Crystal; Space group; System; Functional; Remark; Result
orthorhombic lead iron oxide PbFeO2; Pna2_1, No. 33; -; ML-r2SCAN+U; -; modulus of rigidity 15.4 GPa
rhombohedral rubidium silver lanthanum fluoride RbAg2LaF6; R3, No. 146; -; ML-r2SCAN; -; conduction-band effective mass 0.63 m₀
TiSi2 (010) [Fddd] on BaSnO3 (100), coincidence cell 3; -; -; ML-r2SCAN+rVV10 with HSE06 band edges; this method failed a lab check; electron Schottky barrier -0.54 eV
tetragonal intermetallic ScHf7Os8; I4/mmm, No. 139; -; ML-r2SCAN; -; formation enthalpy -0.76 eV atom⁻¹
triclinic Mn3Si4O12(1-20) surface; P-1, No. 2; from the bulk band edges; ML-r2SCAN+U; -; ionization potential (IP) 6.54 eV
monoclinic titanium molybdenum telluride Ti7Mo3Te16; Cm, No. 8; -; ML-r2SCAN; -; formation enthalpy -0.65 eV atom⁻¹
Rb3NaCa2F9; P-3m1; -; ML-HSE06; -; estimated bandgap 0.00 eV
Na6Mn4V7O23; C2; -; ML-r2SCAN+U; -; conduction-band effective mass 14.7 m₀
Y-terminated YB2 (0001) with an Ag (111) overlayer; -; -; ML-r2SCAN+rVV10; this method failed a lab check; work of separation 2.52 J m⁻²
Ag2BiMoO4(PO4); Ibca; (111) surface, from the bulk band edges; ML-r2SCAN; -; ionization potential (IP) 6.27 eV
PbPo (100) with an In2Se3 (10-10) overlayer; -; -; ML-r2SCAN+rVV10; this method failed a lab check; work of separation 0.44 J m⁻²
junction between PbTixGe1−xO3 (x = 0.25) and KxAg1−xTaO3 (x = 0.5), coherently strained to (001)-oriented PrScO3; -; -; an ML model of a dielectric-dependent hybrid + spin-orbit coupling; this method failed a lab check; VBM of the first layer relative to the second layer 0.64 eV
amorphous GaGeS (atomic ratio Ga:Ge:S = 17:15:68); -; -; ML-HSE06; a learned potential made the glass; estimated band gap (tail states excluded) 2.77 eV
monoclinic scandium zirconium germanide ScZrGe2; P2_1/m, No. 11; -; ML-r2SCAN; -; modulus of rigidity 66 GPa
monoclinic C5H6N2OS; P2_1/c, No. 14; -; ML-r2SCAN+rVV10; -; bulk modulus B 14.0 GPa
tetragonal O2SrB18(113) surface; P4/mmm, No. 123; -; ML-RPBE; -; energy of oxygen adsorption with the revised Perdew–Burke–Ernzerhof (RPBE) functional -1.27 eV
trigonal BiGeAsO6; P312, No. 149; -; ML-r2SCAN; -; formation enthalpy -1.57 eV atom⁻¹
ZnSe (100)/CsF (100) heterojunction, coincidence cell 2; -; -; ML-r2SCAN+rVV10 with HSE06 band edges; -; VBM of the film relative to the substrate 3.50 eV
triclinic YScAlGaO6; P1, No. 1; -; ML-r2SCAN; -; electronic part of the relative permittivity at the r²SCAN level 4.02
MgO (100)/PbZrO3 (011) heterojunction, coincidence cell 3; -; -; ML-r2SCAN+rVV10 with HSE06 band edges; -; VBM of the film relative to the substrate -0.27 eV
orthorhombic strontium ruthenium phosphide Sr2RuP; Amm2, No. 38; -; ML-r2SCAN; -; estimated bandgap 0.00 eV
TaS2 contact to Bi2Te3 monolayer; -; -; ML-r2SCAN+rVV10 with HSE06 band edges; this method failed a lab check; electron Schottky barrier 0.51 eV
tetragonal Nb2V36Cr2Sn9Pd15; I4/mmm, No. 139; -; ML-r2SCAN; -; estimated bandgap 0.00 eV
ZrCr2 contact to GaN (000-1); -; -; ML-r2SCAN; -; interface energy per unit area -0.34 J m⁻²